Surrogate-model predictions for known or invented materials (not simulated directly):

ML-r2SCAN run on Na3GeTe3(1 0 0) surface (C2/c, #15) finished: γ_surf = 0.22 J/m^2
ML-r2SCAN run on K3Y2NpS6(1 3 1) surface (C2/m, #12) finished: γ_surf = 0.44 J/m^2
ML-r2SCAN run on WAl3(2 1 0) surface (Fm-3m, #225) finished: γ_surf = 1.49 J/m^2
ML-r2SCAN run on Lu3ScS6(1 1 -2) surface (P21/m, #11) finished: γ_surf = 0.69 J/m^2
ML-r2SCAN+rVV10 run on Sn2(AsF4)F3(1 0 1) surface (Pnma, #62) finished: γ_surf = 0.22 J/m^2
ML-r2SCAN run on RbCu2Al3O6(01-15) surface (R-3m, #166) finished: γ_surf = 0.98 J/m^2
ML-r2SCAN run on BaSrAgIn(0 0 1) surface (Amm2, #38) finished: γ_surf = 0.39 J/m^2
ML-r2SCAN run on Zr5Al3C2(1 0 1) surface (Pmma, #51) finished: γ_surf = 1.84 J/m^2
ML-r2SCAN run on CaPt11Sb2 (P4/mmm), (101) surface finished: γ_surf = 1.34 J/m^2
ML-r2SCAN run on CuFe2O4(0 1 3) surface (Fddd, #70) finished: γ_surf = 1.09 J/m^2
ML-r2SCAN+rVV10 run on Cs2Cd3S4 (P42/mcm), (102) surface finished: γ_surf = 0.45 J/m^2
ML-r2SCAN run on Hf3Sb2 (I4/mmm), (101) surface finished: γ_surf = 1.21 J/m^2